{"formula": "(103) Sc2ZnIn6Ir3 surface", "sg": "P4/nmm", "xc": "ML-r2SCAN+rVV10", "γ_surf [J/m^2]": 1.3}